Rough figures, taken from calculations and perturbed at random

* SnO in P4/nmm, Au migration by the interstitial mechanism, tetragonal, charge +1: approximate r2SCAN meta-GGA 2D migration barrier in the (0 0 1) plane 0.26 eV
* alpha-quartz silicon(IV) oxide, N-for-O substitution adjacent to a F-for-O substitution: approximate HSE06 hybrid DFT (remark: F_O–N_O(+1) has rearranged away from the named sites; F_O–N_O(0) has rearranged away from the named sites) E(+/0) - E_VBM 0.76 eV
* fluorite calcium difluoride, O-for-F substitution adjacent to an O-for-F substitution: approximate HSE06 hybrid DFT E(0/2-) - E_VBM 5.49 eV
* α-quartz germanium(IV) oxide, Ta interstitial migration, q = +2, unpaired electrons: 1: approximate HSE06 hybrid DFT (remark: In r2SCAN a form with the displaced host atom further from the guest, or the host further rearranged, lies up to 0.3 eV below the lowest compact form) barrier to migration in the [0 0 1] direction 1.27 eV
* cubic Sc2O3 in Ia-3, vacancy of O next to a vacancy of O: approximate HSE06 hybrid DFT (remark: at or just beyond a band edge in HSE06) E(-/2-) - E_VBM 5.43 eV
* monoclinic hafnium(IV) oxide in P2₁/c, N in an interstitial position adjacent to a Ti-for-Hf substitution: approximate HSE06 hybrid DFT (remark: Ti_Hf–N_i can rearrange into a lower defect) E(+/-) - E_VBM 3.15 eV
* wurtzite zinc monoxide, Mo interstitial migration, q = +3, unpaired electrons: 3: approximate r2SCAN meta-GGA (remark: In r2SCAN a form with the displaced host atom further from the guest, or the host further rearranged, lies up to 0.2 eV below the lowest compact form) 2D migration barrier in the (0 0 1) plane 1.27 eV
* ordered Hf₀.₅Zr₀.₅O₂ in Pc, Y-for-Hf substitution adjacent to a N-for-O substitution, atomically ordered alloy: approximate HSE06 hybrid DFT E_CBM - E(0/2-) 3.12 eV
* monoclinic ZrO2 in P21/c, Al on Zr's site next to a vacancy of O: approximate HSE06 hybrid DFT binding energy of the complex (Al_Zr⁻ + v_O⁺ ⇌ (Al_Zr-v_O)⁰, isolated defects minus complex) 1.27 eV
* zinc-blende Si₀.₅Ge₀.₅ in F-43m, H in an interstitial position adjacent to a missing Ge atom, atomically ordered alloy: approximate HSE06 hybrid DFT (remark: v_Ge–H_i(-2) can rearrange into a lower defect; v_Ge–H_i(-3) can rearrange into a lower defect; at or just beyond a band edge in HSE06) E_CBM - E(2-/3-) 0.24 eV
* bcc columbium, vacancy-mediated vanadium diffusion on the Nb sublattice: approximate r2SCAN meta-GGA migration barrier for 3D diffusion 1.25 eV
* β-Ga2O3 in C2/m, F on O's site next to S on O's site: approximate HSE06 hybrid DFT binding energy of the complex (F_O⁺ + S_O⁰ ⇌ (F_O-S_O)⁺, isolated defects minus complex) -0.04 eV
* α-aluminum(III) oxide in R-3c, Ti-for-Al substitution adjacent to a La-for-Al substitution: approximate HSE06 hybrid DFT binding energy of the complex (neutral pair from neutral constituents, isolated defects minus complex) 0.07 eV
* wurtzite aluminium nitride, Pd interstitial migration, q = 0: approximate r2SCAN meta-GGA 2D migration barrier in the (0 0 1) plane 1.39 eV
* disilicon dinitride oxide in Cmc2₁, B-for-Si substitution adjacent to an Al-for-Si substitution: approximate HSE06 hybrid DFT binding energy of the complex (Al_Si⁻ + B_Si⁻ ⇌ (Al_Si-B_Si)²⁻, isolated defects minus complex) -0.9 eV
* wurtzite gallium mononitride in P6₃mc, Mn-for-Ga substitution adjacent to a Ge-for-Ga substitution: approximate HSE06 hybrid DFT binding energy of the complex (Ge_Ga⁺ + Mn_Ga⁺ ⇌ (Ge_Ga-Mn_Ga)²⁺, isolated defects minus complex) -0.29 eV
* diamond cubic elemental silicon, Na in an interstitial position adjacent to a substitutional Zn dopant: approximate HSE06 hybrid DFT binding energy of the complex (Fermi level in the middle of the gap, isolated defects minus complex) 1.25 eV
* carbon in Fd-3m, C vacancy adjacent to a substitutional S dopant: approximate HSE06 hybrid DFT binding energy of the complex (neutral pair from neutral constituents, isolated defects minus complex) 10.85 eV
* zinc-blende gallium monophosphide, diffusion of the Ti_Ga-v_Ga complex, q = -2: approximate HSE06 hybrid DFT migration barrier for 3D diffusion 1.56 eV
* 3C-SiC in F-43m, N on C's site next to interstitial H: approximate HSE06 hybrid DFT binding energy of the complex (N_C⁺ + Hᵢ⁻ ⇌ (N_C-Hᵢ)⁰, isolated defects minus complex) 1.05 eV
* hafnon (hafnium(IV) silicate), Y-for-Hf substitution adjacent to an Y-for-Hf substitution: approximate HSE06 hybrid DFT binding energy of the complex (neutral pair from neutral constituents, isolated defects minus complex) 0.31 eV
* rock-salt magnesium monoxide, Al interstitial migration, q = +1: approximate HSE06 hybrid DFT migration barrier for 3D diffusion 1.38 eV
* rhombohedral yttrium oxide fluoride, Zn interstitial migration, q = +2: approximate r2SCAN meta-GGA 2D migration barrier in the (0 0 1) plane 2.45 eV
* YF3 in Pnma, H migration by the interstitial mechanism, orthorhombic, charge -1: approximate r2SCAN meta-GGA migration barrier for 3D diffusion 0.57 eV
* 2H-moly disulfide, P-for-S substitution adjacent to a F-for-S substitution: approximate HSE06 hybrid DFT binding energy of the complex (F_S⁺ + P_S⁻ ⇌ (F_S-P_S)⁰, isolated defects minus complex) -0.12 eV
* rhombohedral perovskite lanthanum aluminium oxide, missing La atom adjacent to a Sr-for-La substitution: approximate HSE06 hybrid DFT (remark: Sr_La–v_La(0) has rearranged away from the named sites; the host may rearrange around Sr_La–v_La(0); Sr_La–v_La(-2) has rearranged away from the named sites; the host may rearrange around Sr_La–v_La(-2)) E(0/2-) - E_VBM 0.9 eV
* c-boron nitride, Mg-for-B substitution adjacent to a Mg-for-B substitution: approximate HSE06 hybrid DFT binding energy of the complex (Mg_B⁰ + Mg_B⁰ ⇌ (Mg_B-Mg_B)⁰, isolated defects minus complex) 0.28 eV
* ZnS in F-43m, Al migration by the interstitial mechanism, zinc-blende, charge +3: approximate HSE06 hybrid DFT (remark: In r2SCAN a form with the displaced host atom further from the guest, or the host further rearranged, lies up to 0.3 eV below the lowest compact form) migration barrier for 3D diffusion 1.51 eV
* tungstenite (tungsten(IV) sulfide) in P6₃/mmc, missing W atom adjacent to a Cl-for-S substitution: approximate HSE06 hybrid DFT E(0/-) - E_VBM 0.24 eV
* zirconium(IV) silicate in I4₁/amd, La-for-Zr substitution adjacent to an Al-for-Si substitution: approximate HSE06 hybrid DFT binding energy of the complex (Al_Si⁰ + La_Zr⁻ ⇌ (Al_Si-La_Zr)⁻, isolated defects minus complex) 0.25 eV
* WC-type tantalum(III) nitride, diffusion of the Pt_Ta-v_Ta complex: approximate r2SCAN meta-GGA 2D migration barrier in the (0 0 1) plane 3.84 eV